Predictions of a model fitted to DFT for known or invented materials

At the ML-r2SCAN+rVV10 with HSE06 band edges level, a missing S atom in In4Se3S3 [P3m1, No. 156] (remark: further charges may be stable) shows a (0/-) CTL above the VBM of 1.38 eV.

At the ML-r2SCAN meta-GGA level, Al16Pd7Mg6 [Fm-3m, No. 225] shows a rigidity modulus of 59 GPa.